# Neural-network predictions for real and hypothetical materials (not first-principles results)

crystal & symmetry & system & functional & remark & result \\
\hline
In2Nb2Rb5 & P-3m1 & - & ML-r²SCAN+rVV10 & - & bulk modulus K 11.6 GPa \\
tetragonal ZrV₉Fe₄As₈ & P4₂/mnm & (310) slab & ML-r²SCAN & - & E_vac − EF 4.21 eV \\
TiCr & Cmmm & (111) surface & ML-r²SCAN & - & E_vac − EF 4.20 eV \\
monoclinic FrClF₄ & C2/c & (010) slab, from the bulk band edges & ML-HSE & - & IP 8.23 eV \\
amorphous As0.7Ti0.3O2.35 on 4H-SiC & - & - & ML-r²SCAN with hybrid band edges & a learned potential made the glass; this method failed a lab check & conduction band discontinuity (As₀.₇Ti₀.₃O₂.₃₅ minus 4H-SiC) 0.66 eV \\
orthorhombic Cu₂Tm₂O₅ & Pna2₁ & Cu and Tm on each other's sites, charge: 0 & ML-r²SCAN & - & energy cost of swapping two nearby atoms 1.98 eV \\
cubic Cd₆GaSb₄Br₃ & Fm3̄m & - & ML-r²SCAN+rVV10 & - & bulk modulus K 36.9 GPa \\
Fe2AgHg3Br12 & Cc & - & ML-HSE & - & estimated band gap 1.28 eV \\
Sr2Cd3Sb2O2 & I4/mmm & neutral Sb vacancy, Sb-rich & ML-r²SCAN & - & defect formation energy 1.90 eV \\
cubic copper(II) sulphide (CuS) & Fm3̄m & (311) slab & ML-r²SCAN & - & E_vac − EF 5.55 eV \\
tetragonal La₂Pt₃IrGe₄ & P4̄m2 & - & ML-r²SCAN & - & modulus of rigidity 50 GPa \\
Cd2Si2O7 & C2/c & - & ML-r²SCAN & - & estimated band gap 2.80 eV \\
Na4Tb3Ga3Ag2S8O4 & Pm & - & ML-r²SCAN & - & static relative permittivity 13.9 \\
orthorhombic Y₂GaAu₂Se₃ & Cmmm & - & ML-r²SCAN & - & bulk modulus K 70 GPa \\
a-La-Hf-Al-Si-O (cation ratio La:Hf:Al:Si = 41:27:19:13) & - & - & ML-r²SCAN+rVV10 & a learned potential made the glass & material density 6.18 g/cm3 \\
orthorhombic TiMn₂Si₂Pt₁₉ & Pmn2₁ & - & ML-PBEsol + spin-orbit coupling & - & bulk resistivity at room temperature 52 micro-ohm cm \\
ZrAs on BeTe(110) & - & - & ML-r²SCAN with HSE06 band edges & this method failed a lab check & electron Schottky barrier 1.65 eV \\
trigonal PrCrSO₆ & P3̄1c & - & ML-r²SCAN+U and HSE06 & - & high-frequency dielectric constant 3.71 \\
amorphous Zn58Te23W11Ge8 oxide & - & - & ML-r²SCAN+rVV10 & a learned potential made the glass & formation energy per atom -1.66 eV/atom \\
P4/mmm TiAl(101) on I4/mmm MoSi2(101) & - & - & ML-r²SCAN+rVV10 & this method failed a lab check & W_sep 3.66 J/m² \\
Al0.9375Ga0.0625As0.9375P0.0625/In0.125Ga0.875As on GaAs(001) & - & - & ML-HSE06 + spin-orbit coupling & this method failed a lab check & conduction band offset of In₀.₁₂₅Ga₀.₈₇₅As with respect to Al₀.₉₃₇₅Ga₀.₀₆₂₅As₀.₉₃₇₅P₀.₀₆₂₅ -0.25 eV \\
a-In-Sn-Ta-Zr-O (cation ratio In:Sn:Ta:Zr = 36:34:17:13) & - & - & ML-r²SCAN+rVV10 & a learned potential made the glass & formation energy per atom -2.28 eV/atom \\
a-Ti-Mg-O (cation ratio Ti:Mg = 60:40) & - & - & ML-r²SCAN & a learned potential made the glass & low-frequency dielectric constant 21.8 \\
tetragonal Ca₂HfO₄ & I4/mmm & V_O & ML-HSE & further charges may be stable & E(0/+) - E_VBM 4.09 eV \\